- Cs2Sn4TeCl8 (I4/m): ML-HSEsol (remark: without LO-TO splitting) highest-frequency Γ mode without LO–TO splitting 262 cm⁻¹
- InTiO5P (P-42m): ML-r2SCAN+U (remark: without LO-TO splitting) highest-frequency Γ mode without LO–TO splitting 1093 cm⁻¹